Mn3Sb2Se8 (P-3m1) by ML-r²SCAN+rVV10 (remark: without LO-TO splitting) -> highest zone-center phonon 237 cm⁻¹
Ir1 Ni9 Se20 (#2) by ML-r²SCAN+rVV10 -> bulk modulus 64 GPa
Cr7 Ge1 (#129) by ML-r²SCAN -> shear modulus 98 GPa
Cu5 Mg3 (#123) by ML-r²SCAN -> estimated band gap 0.00 eV
Rh(001) on LaAlO3(11−20) (rhombohedral perovskite structure) by ML-r²SCAN+rVV10 (remark: this method failed a lab check) -> work of separation 1.71 J/m²
Ag1 Co4 Ga5 Ni4 Ta1 (#123) by ML-r²SCAN -> formation energy -0.22 eV per atom
amorphous Si62Ti29Y9 oxide by ML-r²SCAN (remark: a learned potential made the glass) -> estimated gap with tail states 3.35 eV
ZrCr2 on BP(110) by ML-r²SCAN -> interface energy 0.46 J/m²
InAs(110)/YB2 interface by ML-r²SCAN with HSE06 band edges (remark: this method failed a lab check) -> electron barrier -0.46 eV
(0001) Nb4 S8 V1 surface (#194) by ML-r²SCAN -> work function 4.15 eV
Bi3InTe6 (R3m) by ML-rev-vdW-DF2 -> estimated band gap 0.10 eV
SiTaAlON glass (19.1 at.% Si, 12.4 at.% Ta, 2 at.% Al, 55.2 at.% O and 11.3 at.% N) by an ML model of a learned potential -> density 4.30 g/cm³
(010) B2 O7 Si2 surface (#31), from the bulk band edges by ML-HSE -> ionization energy 9.82 eV
monolayer GaSe on Sn(101) by ML-r²SCAN+rVV10 -> unrelaxed work of separation 0.28 J/m²
amorphous Sb53S22Te19Se6 by ML-r²SCAN (remark: a learned potential made the glass) -> static dielectric constant 37.0
K2Y2SiSnS8 (P21), at 300 K by ML-r²SCAN+rVV10 -> isotopically pure lattice thermal conductivity 0.76 W/(m K)